Estimated by a model fitted to DFT

| Formula | System | Functional | Result |
|---|---|---|---|
| 4H-SiC | Mg_Si substitution next to a silicon atom occupying a carbon site | ML-predicted HSE06 | binding energy of the complex formed via Mg_Si(+1) + Si_C(+1) → Mg_Si–Si_C(+2) 2.65 eV |
| monoclinic HfO2 | Nb_Hf-Re_Hf complex | ML-predicted HSE06 | binding energy (attraction positive) for Nb_Hf(-1) + Re_Hf(-1) → Nb_Hf–Re_Hf(-2) 0.06 eV |